Estimated by a model fitted to DFT

Crystal	Space group	Case	Functional	Result
AlAs	-	mobile interstitial B carrying total charge 0, zinc-blende	estimated HSE06	migration barrier 0.81 eV
GeO2	P3121	B migration by the interstitial mechanism, α-quartz, charge -1	estimated r2SCAN	activation energy for migration 2 eV
Mo	Im-3m	Be substituting Mo and migrating via a Mo vacancy, bcc	ML-predicted r2SCAN	migration barrier 1.31 eV
SnO2	P42/mnm	Si_i(+2), rutile	estimated r2SCAN	migration enthalpy 1.04 eV
orthorhombic Si2N2O	-	mobile interstitial Ru [+2]	ML-r2SCAN	diffusion barrier 0.87 eV
AlN	-	+2 state of vacancy-mediated Si_N (V_N partner), wurtzite	ML-predicted r2SCAN	migration enthalpy 3.75 eV
C	Fd-3m	Pd(i), q = +2, diamond-cubic	surrogate HSE06	migration energy 3.24 eV
orthorhombic NiSi	-	B on Ni moving with a neighbouring V_Ni	estimated r2SCAN	migration barrier 1.99 eV
SiC	-	W_C bound to a nearest-neighbour C vacancy, q = +2, 4H	surrogate HSE06	activation energy for migration 5.01 eV
zinc-blende BAs	F-43m	diffusion of interstitial vanadium, q = +2	ML-predicted r2SCAN meta-GGA	migration barrier 2.76 eV
monoclinic ZrO2	-	interstitial N atoms carrying total charge -1	ML-predicted r2SCAN	migration energy 1.95 eV
ZnO	-	diffusing In interstitials with charge +1, wurtzite	ML-predicted HSE06	migration barrier 0.88 eV